Surrogate-model predictions for materials that may not exist (not calculations).

crystal  method  remark  ΔE_form [eV per atom]
In51Sb21Te28 glass  ML-r2SCAN+rVV10  a learned potential made the glass  -0.1
66.7ZnO-12Ga2O3-12In2O3-9.3La2O3 glass (mol%)  ML-r2SCAN+rVV10  a learned potential made the glass  -2.0
amorphous Zn70Sb15Si15 oxide  ML-r2SCAN+rVV10  a learned potential made the glass  -1.9
Ge22Te45Se33 glass  ML-r2SCAN+rVV10  a learned potential made the glass  0.0
94.2SiO2-5.8Al2O3 glass (mol%)  ML-r2SCAN+rVV10  a learned potential made the glass  -3.0
55SiO2-23HfO2-22WO3 glass (mol%)  ML-r2SCAN+rVV10  a learned potential made the glass  -2.9
amorphous Sb39Ge61  ML-r2SCAN+rVV10  a learned potential made the glass  0.2
amorphous Sn81Al10Ga9 oxide  ML-r2SCAN+rVV10  a learned potential made the glass  -1.9
Si88Nb12 glass (ρ = 2.317 g/cm³)  ML-r2SCAN+rVV10  a learned potential made the glass  0.2
82SnO2-18TiO2 glass (mol%)  ML-r2SCAN+rVV10  a learned potential made the glass  -2.0
amorphous Si66Y24Co10 oxynitride with 50% N  ML-r2SCAN+rVV10  a learned potential made the glass  -2.1
31.6Na2O-42.1GeO2-19.7SiO2-6.6MgO glass (mol%)  ML-r2SCAN+rVV10  a learned potential made the glass  -2.2
Si0.84Zr0.12B0.04O1.54N0.293 glass  ML-r2SCAN+rVV10  a learned potential made the glass  -2.7
51.5La2O3-48.5HfO2 glass (mol%)  ML-r2SCAN+rVV10  a learned potential made the glass  -3.7
83ZrO2-10WO3-7SnO2 glass (mol%)  ML-r2SCAN+rVV10  a learned potential made the glass  -3.3
Sn5Sb4Ga1Se90 glass  ML-r2SCAN+rVV10  a learned potential made the glass  0.0